Estimates for ideal, clean interfaces

surrogate r²SCAN+rVV10 predicts that LuIr2 (100) (Fd-3m) covered by V (111) (Im-3m) has an interfacial work of separation of 5.44 J m⁻². surrogate r²SCAN+rVV10 gives P21/c MoO2(100) on R-3c GaF3(0001) (remark: this method failed a lab check: work of separation) an interfacial work of separation of 1.32 J m⁻². surrogate r²SCAN+rVV10 predicts that NbC (100) (Fm-3m) covered by Ti2GaC (0001) (P63/mmc) has an interfacial work of separation of 4.03 J m⁻². surrogate r²SCAN+rVV10 predicts that NdSe (100) (Fm-3m) covered by YB4 (100) (P4/mbm) has an interfacial work of separation of 1.75 J m⁻². surrogate r²SCAN+rVV10 gives CuAu(101) on V2C(111) (ζ-Fe2N structure) (remark: this method has passed no lab check, and failed one on pairs that react) an interfacial work of separation of 2.92 J m⁻². surrogate r²SCAN+rVV10 predicts that NbRh3 (111) (Pm-3m) covered by LaRh2 (111) (Fd-3m) has an interfacial work of separation of 3.52 J m⁻². surrogate r²SCAN+rVV10 predicts that the interface between Mo (110) and TaN-ended TaN (0001) (ε-TaN type) (remark: this method has passed no lab check, and failed one on pairs that react) has an interfacial work of separation of 3.81 J m⁻². surrogate r²SCAN+rVV10 gives CuAu3 (111) (Pm-3m) covered by Nb2GaC (0001) (P63/mmc) an interfacial work of separation of 3.8 J m⁻². surrogate r²SCAN+rVV10 predicts that PdGa (111) (P213) covered by PtAl (111) (P213) has an interfacial work of separation of 3.74 J m⁻². surrogate r²SCAN+rVV10 gives CaCl2 (100) (Pnnm) covered by LiTaO3 (11-20) (R3c) an interfacial work of separation of 0.95 J m⁻². surrogate r²SCAN+rVV10 predicts that SiC (110) (F-43m) covered by Ti3InN (100) (Pm-3m) (remark: this method failed a lab check: work of separation) has an interfacial work of separation of 3.89 J m⁻². surrogate r²SCAN+rVV10 predicts that Mg4Ta2O9 (0001) (P-3c1) covered by LaPd3 (111) (Pm-3m) (remark: this method failed a lab check: work of separation) has an interfacial work of separation of 1.27 J m⁻².